These notes report only estimates from a machine-learned model of what the named methods would give, not calculations or measurements. Some random noise has been added.

System: substitutional B on the Ge site at the interface that Ge(111) forms with MoSi2 (remark: an idealized interface); functional: estimated r2SCAN; segregation energy (dopant energy at the best interface site minus that inside the semiconductor): -0.3 eV.
Based on estimated r2SCAN, the energy of segregation (dopant at the optimal interface site minus dopant in the semiconductor) for one Cu atom in an interstitial position at the boundary between Si(110) and a film of CuTe (relaxed from COD 1526237) (remark: an idealized interface) is estimated at -1.79 eV.
Based on estimated r2SCAN, the minimum segregation energy (interface minus semiconductor interior, at the most favourable site) for Al substituting for Si at the SiGe(001) face beneath a layer of Er (hcp) (remark: an idealized interface) is estimated at about -0.5 eV.
The segregation energy for the Sr/Si(111) heterointerface hosting one Mn atom in an interstitial position (remark: an idealized interface), according to estimated r2SCAN, is -1.2 eV.
Property: segregation energy (dopant energy at the best interface site minus that inside the semiconductor); system: a single Pt interstitial located at the Ge(110)/ScNi2 boundary (remark: an idealized interface); estimated r2SCAN value: -2.6 eV.
For a substitutional Ge atom placed at the SrSi-on-Si(110) interface (remark: an idealized interface), the segregation energy at the estimated r2SCAN level of theory is -0.13 eV.
Estimated r2SCAN puts the dopant segregation energy (positive if the dopant prefers the semiconductor interior to every interface site) for the N interstitial at the K/Si(111) interface (remark: an idealized interface) at -1.6 eV.
What does estimated r2SCAN give for the solute segregation energy (energy with the dopant at its preferred interface site less that with it in the semiconductor) of amorphous Zr0.8Sc0.2O1.9 on Ge(001) with an extra Mo atom between lattice sites at the interface (remark: an idealized interface; a learned potential made the glass)? -1.3 eV.
